# Properties predicted by machine learning

## hexagonal V$_{6}$ZnAs$_{2}$ (P$\bar{6}$2m)
ML-r²SCAN results
ratio of bulk modulus to shear modulus: 1.67

## monoclinic Ti$_{2}$Se (C2/m)
ML-r²SCAN results
ratio of bulk modulus to shear modulus: 1.66